# Output of a DFT surrogate for known or invented materials

compound & symmetry & case & theory & remark & result \\
\hline
Hf6PtSn2 & P-62m & (21-30) surface & ML-r²SCAN & - & surface energy 1.9 J/m² \\
AsGeTe in bilayer form & - & - & ML-r2SCAN+rVV10 & this method failed a lab check & work of separation 0.30 J/m² \\